Predictions of a model fitted to DFT for materials that may not exist:

[ML-r²SCAN] orthorhombic NiFe2Si3 (space group #65): shear elastic modulus = 85 GPa
[ML-r2SCAN+rVV10] monoclinic MgPbRb2Br6 (space group #14): shear elastic modulus = 10.2 GPa